A fitted model's guesses for known or invented materials

Within ML-r2SCAN+rVV10, cubic Rb2Se (110) deposited on cubic Si (100) (remark: this method failed a lab check) is found to have a work of separation (WoS) of 0.91 J m-2.
Within ML-r2SCAN+rVV10, tetragonal NbP (101) deposited on orthorhombic InS (010) (remark: this method failed a lab check) is found to have a work of separation (WoS) of 1.95 J m-2.
orthorhombic BaPd (010) deposited on tetragonal KInTe2 (100) was studied in ML-r2SCAN+rVV10 (remark: this method failed a lab check), where its work of separation (WoS) equals 0.61 J m-2.
Within ML-r2SCAN+rVV10, tetragonal Fe2B (001) deposited on trigonal CaMg2Sb2 (0001) (remark: this method failed a lab check) is found to have a work of separation (WoS) of 1.72 J m-2.